Estimates, from a fitted model

# ML-estimated Debye temperature θ_D [kelvin]; ML-estimated volume per atom V₀ [Å³]; ML-estimated formation enthalpy [eV atom⁻¹]
Sc3Ta2Pt8W3: 290 16.09 -0.71
GaPdSe: 233 18.70 -0.62
Er4Ru2In0.931Ni0.049Ge4: 273 19.73 -0.79
TbNiB2: 518 12.00 -0.62
CoBi3Te: 135 27.7 -0.10
Im-3m V0.74Ta0.26: 303 14.97 -0.06
LaGa13: 285 19.03 -0.21
Ni0.85V2S3.2Se0.8: 358 15.94 -0.93